Nb₃Mn₄Ta₃Y₄S₁₆O₆ (space group I4₁/a) / ML-HSE06 (remark: without LO-TO splitting) / ω_max(Γ): 637 cm-1
Mn₂Ta₂Zr₆Ba₈O₂₉ (space group Pm) / ML-r²SCANh (remark: without LO-TO splitting) / ω_max(Γ): 856 cm-1
TiRb₃OF₅ (space group C222₁) / ML-r2SCAN (remark: without LO-TO splitting) / ω_max(Γ): 851 cm-1
V₂Zn₂O₇ (space group C2/m) / ML-r2SCAN (remark: without LO-TO splitting) / ω_max(Γ): 956 cm-1
Ag₂Ba₂SeTe₂ (space group C2/m) / ML-r²SCAN+rVV10 (remark: without LO-TO splitting) / ω_max(Γ): 155 cm-1
Ta₂Mn₄Si₅ (space group Ibam) / ML-r2SCAN (remark: without LO-TO splitting) / ω_max(Γ): 473 cm-1
BeSnAsP (space group I212121) / ML-r2SCAN (remark: without LO-TO splitting) / ω_max(Γ): 555 cm-1
BiAlS (space group P4/n) / ML-r²SCAN+rVV10 (remark: without LO-TO splitting) / ω_max(Γ): 456 cm-1